Surrogate-model predictions for known or invented materials (not simulated directly).

Q: What does ML-DD-RSH-CAM give for Zr(Cd) in monoclinic Cd3(PO4)2 (space group P21/c, #14) (remark: further charges may be stable)?
A: The transition level ε(+/0) measured from the VBM is 5.74 eV.

Q: What does ML-r2SCAN+rVV10 give for monoclinic CrBi3Se6 (space group P21/m, #11)?
A: The formation energy from the elements is -0.46 eV atom⁻¹.

Q: What does ML-r2SCAN+rVV10 give for Te-Se-Ge glass (21 at.% Se and 14 at.% Ge, balance Te) (remark: a learned potential made the glass)?
A: The ρ is 5.25 g/cm³.

Q: What does ML-r2SCAN+rVV10 with HSE06 band edges give for P21 Te2O5(001) with a Fm-3m KBr(110) overlayer?
A: The valence band offset ΔEv (positive if lower in the substrate) is 1.06 eV.

Task: estimate the ML-r2SCAN+rVV10 result for HfTa2Co3 (space group Immm).
Answer: bulk elastic modulus 204 GPa

Task: estimate the ML-r2SCAN+rVV10 with HSE06 band edges result for Fm-3m Mg2Sn(110) with a Pnma SrSnO3(101) overlayer, lattice match 2.
Answer: valence band offset ΔEv (positive if lower in the substrate) -3.71 eV

Q: What does ML-r2SCAN+rVV10 give for FrGeCl2Br (space group Cm)?
A: The formation energy from the elements is -1.45 eV atom⁻¹.

Q: What does ML-r2SCAN on a learned potential's paths give for V(Pd) migration in tetragonal Sr2Pr3Dy2Cu3Pd15 (space group I4mm, #107) (path: the easiest)?
A: The activation energy for migration is 0.87 eV.

Q: What does ML-r2SCAN meta-GGA give for the α-Ga2O3(0001)–ZrZn2 interface?
A: The interface energy is -2.80 J m⁻².

Q: What does ML-r2SCAN+D3 give for Se-As-Ge glass (9 at.% As and 6 at.% Ge, balance Se) (remark: a learned potential made the glass)?
A: The formation energy E_f is 0.02 eV atom⁻¹.

Q: What does ML-HSE06 hybrid DFT give for trigonal Rb2NaCoF6 (space group P-3m1, #164)?
A: The predicted E_gap is 4.91 eV.

Q: What does ML-r2SCAN+rVV10 give for ZrTeSe4 (space group Imma)?
A: The electron band mass is 0.28 m₀.

Task: estimate the ML-r2SCAN+rVV10 with HSE06 band edges result for Pm-3m NbRh3(110) on Pm-3m SrZrO3(100) (remark: this method failed a lab check).
Answer: ΦBn 1.63 eV

Q: What does ML-r2SCAN meta-GGA give for monoclinic Sr2HfSiO6 (space group P21/c, #14)?
A: The formation energy from the elements is -3.41 eV atom⁻¹.

Task: estimate the ML-r2SCAN meta-GGA result for the InGaP2(110)–Ti2AlN interface.
Answer: interface energy -0.57 J m⁻²

Q: What does ML-r2SCAN+rVV10 give for neutral Vac(Te) in tetragonal VTe4 (space group P4/ncc, #130) (tellurium chemical potential at its upper limit)?
A: The E_f is 1.08 eV.

Task: estimate the ML-r2SCAN meta-GGA result for neutral V(O) in trigonal CaPbAs4O12 (space group P-31m, #162) (oxygen chemical potential at its upper limit).
Answer: E_f 3.64 eV

Task: estimate the ML-r2SCAN on a learned potential's paths result for N migration by the vacancy mechanism in C8H11N3O3S (space group P-1) (charge: 2, path: the easiest).
Answer: activation energy for migration 1.10 eV

Task: estimate the ML-r2SCAN+rVV10 result for amorphous Ge6Se56S38 (remark: a learned potential made the glass).
Answer: ρ 3.39 g/cm³

Task: estimate the ML-r2SCAN meta-GGA result for amorphous Ag55Se45 (remark: a learned potential made the glass).
Answer: static dielectric constant ε0 20.7

Q: What does ML-r2SCAN+rVV10 give for monoclinic C16H16N6 (space group P21/c, #14)?
A: The valence-band hole effective mass is 6.7 m₀.

Q: What does ML-r2SCAN meta-GGA give for the SiGe(110)–RhPb2 interface?
A: The interface energy is 0.28 J m⁻².

Q: What does ML-HSE06 hybrid DFT give for trigonal Be4HfN4 (space group P-3m1, #164) (remark: without LO-TO splitting)?
A: The highest optical phonon frequency at Γ is 928 cm^-1.

Q: What does ML-r2SCAN meta-GGA give for the Cd2SeTe(110)–VIr interface?
A: The interface energy is 1.40 J m⁻².

Task: estimate the ML-r2SCAN meta-GGA result for tetragonal Pb2HfO4 (space group P42/mbc, #135).
Answer: electron band mass 0.51 m₀

Q: What does ML-r2SCAN+rVV10 give for the orthorhombic RaBrI (1 0 2) surface (space group Pnma, #62)?
A: The surface energy σ is 0.33 J m⁻².

Q: What does ML-HSE06 hybrid DFT give for orthorhombic HgBa3Se4 (space group Cmmm, #65)?
A: The ion-clamped dielectric constant is 5.63.

Task: estimate the ML-r2SCAN meta-GGA result for the monoclinic Pd2NiTeO6 (1 0 1) surface (space group C2/m, #12).
Answer: surface energy σ 0.90 J m⁻²

Task: estimate the ML-r2SCAN meta-GGA result for Tc3Ir on amorphous HfO2 (remark: a learned potential made the glass).
Answer: work of separation W_sep without relaxation 2.52 J m⁻²

Q: What does ML-RPBE give for the (130) surface of Ge3HfO (space group Cmcm)?
A: The hydrogen adsorption energy calculated with the RPBE functional is -0.27 eV.

Q: What does ML-r2SCAN+rVV10 give for monolayer GaSe on Au(110)?
A: The ideal work of separation (unrelaxed) is 0.59 J m⁻².

Task: estimate the ML-r2SCAN with hybrid band edges result for amorphous Y2S3 on GaAs (remark: a learned potential made the glass; this method failed a lab check).
Answer: electron injection barrier 1.07 eV